Machine-learning estimates, not calculations

## P4/nmm BaHfN2(001) on I-42m Cu2CdSiTe4(001)
ML-estimated r2SCAN+rVV10 results
interface separation energy: 1.06 J/m²

## film of ZrTe2 (0001) on ScAl3 (100)
ML-estimated r2SCAN+rVV10 results
interface separation energy: 0.85 J/m²

## film of Ti3InN (100) on hexagonal CdSe (10-10)
ML-estimated r2SCAN+rVV10 results
remark: this method failed a lab check: work of separation
interface separation energy: 1.64 J/m²

## Pm-3m ScPt(111) on Fd-3m MgRh2O4(111)
ML-estimated r2SCAN+rVV10 results
remark: this method failed a lab check: work of separation
interface separation energy: 4.16 J/m²

## film of CaAg (111) on TiB2 (10-12)
ML-estimated r2SCAN+rVV10 results
interface separation energy: 2.38 J/m²

## film of GaGeTe (0001) on CaI2 (0001)
ML-estimated r2SCAN+rVV10 results
interface separation energy: 0.17 J/m²

## N-terminated tungsten carbide-type TaN (10−12)–Pt (111) interface
ML-estimated r2SCAN+rVV10 results
remark: this method has passed no lab check, and failed one on pairs that react
work of interfacial separation per unit area: 2.54 J/m²

## film of Ni3Se2 (10-11) on PbSe (100)
ML-estimated r2SCAN+rVV10 results
remark: this method failed a lab check: work of separation
interface separation energy: 0.82 J/m²

## Pm-3m YPt3(100) on Amm2 BaTiO3(010)
ML-estimated r2SCAN+rVV10 results
remark: this method failed a lab check: work of separation
interface separation energy: 1.49 J/m²

## AlN (10−10)–La (001) interface
ML-estimated r2SCAN+rVV10 results
remark: this method failed its lab check
work of interfacial separation per unit area: 2.15 J/m²

## film of GeS2 (001) on Sr2NBr (0001)
ML-estimated r2SCAN+rVV10 results
interface separation energy: 0.15 J/m²

## film of YSi (010) on Ni3Sn4 (20-1)
ML-estimated r2SCAN+rVV10 results
interface separation energy: 2.34 J/m²